Approximate values: calculated results with some random noise added.

What does approximate HSE06 give for the complex binding energy (positive = bound) for neutral defects of the beryllium-scandium pair (BeGa–ScGa) in wurtzite GaN? -0.07 eV.
[approximate r²SCAN+rVV10 with HSE06 band edges] The E_v(bottom layer) - E_v(top layer) for HfSe2 on SnS (remark: this method failed a lab check: barrier for holes) is 0.8 eV.
Going by approximate r²SCAN+rVV10 with HSE06 band edges, the E_v(bottom layer) - E_v(top layer) for In2Se3-tet on GaGeTe (remark: this method failed a lab check: barrier for holes) should be -0.78 eV.
Applied to diffusion of interstitial beryllium in SnO2 (No. 136, rutile, doubly positive), approximate HSE06 gives the migration barrier along [0 0 1] as about 0.71 eV.
Estimated (2-/4-) transition level above the valence band for Zr on Si's site next to a vacancy of Si in α-quartz SiO2 (P3221) (remark: Zr_Si–v_Si(-2) can rearrange into a lower defect; Zr_Si–v_Si(-2) may not be converged; Zr_Si–v_Si(-4) can rearrange into a lower defect; Zr_Si–v_Si(-4) has rearranged away from the named sites; Zr_Si–v_Si(-4) may not be converged; Zr_Si–v_Si can rearrange into a lower defect) (approximate HSE06): about 5.55 eV.
The approximate r2SCAN value of the (-/2-) double acceptor level above the valence band for the chlorine-vacancy pair (ClS–VMo) in molybdenite (MoS2) (No. 194) is 0.5 eV.
With the approximate HSE06 functional, the migration barrier along [1 0 0] for diffusion of interstitial argon in HfO2 (No. 29, polar orthorhombic, net charge 0) works out to about 2.0 eV.
The approximate r2SCAN data give the complex binding energy (positive = bound) for Ga_Ge′ + V_Ge′′ -> (Ga_Ge–V_Ge)′′′ for Ga on Ge's site next to a vacancy of Ge in diamond-cubic Ge (Fd-3m) as about 0.18 eV.
Using approximate HSE06+SOC, we find that the E_v(first layer) - E_v(second layer) for the Al0.25Ga0.75As0.9375P0.0625/GaAsP (P content 68.75%) interface on GaAs(001) is 0.1 eV.
